According to ML-r²SCAN, barium palladium germanide (Ba₃Pd₂Ge₄) [C2/m] has an absorptive part of the interband relative permittivity at 1.25 eV of 16.3.
According to ML-r²SCAN, Sc3IrAl5 [Amm2] has an absorptive part of the interband relative permittivity at 1.25 eV of 28.1.